Estimates, from a fitted model

Columns: ML-estimated band-gap energy [electronvolts]; ML-estimated thermal conductivity [W/(cm K)]; ML-estimated Debye temperature [K]; ML-estimated coefficient of thermal expansion [10⁻⁶/K]
In2Se2Te: 1.6 0.0112 156 8.3
BaCu2Te0.34Sn0.66Se4: 1.3 0.0060 208 13.3
Al0.128B0.512In0.13Ga0.23N: 4.1 0.075 731 4.5
NaCaP: 1.9 0.0347 409 20.4
PrLiOTe: 2.8 0.0252 259 15.9
Cu2GeSe2.97S0.03: 0.9 0.0153 253 9.6
Nd0.1La1.9O3: 5.4 0.0244 355 12.0
Na3Eu10Ta3O24: 3.3 0.0262 376 9.9
Cu3ZnGeTe4Se: 0.68 0.0203 233 10.0
Tl2SiTeSe2: 1.4 0.00341 125 19.4
BaErTe3: 1.1 0.0084 170 13.5
MnGa2O6: 1.6 0.067 522 8.6
ZnBe2As2: 1.2 0.072 393 12.5
Pb0.99SeZr0.01: 0.23 0.0167 164 19.5
Mg0.85Ti2Ni0.15O5: 2.8 0.0420 659 9.0
Ca0.9Ni0.1F2: 7.5 0.0427 513 18.0
Sc1.95Al0.05O3 (Ia-3): 6.1 0.132 694 8.6
Cd4Sb2S3: 1.1 0.0124 183 8.2
Yb0.75Cr0.25SbSe3: 0.52 0.0065 183 13.6
Sr3B2N4: 3.5 0.0328 349 11.9
Fe2O2.97F0.03: 2.2 0.101 583 9.9
Ce2N2S: 1.8 0.057 362 10.3
In0.093Hf0.837Se2: 1.0 0.0290 192 11.3
Sb2Se2.9S0.1: 1.2 0.0083 174 19.5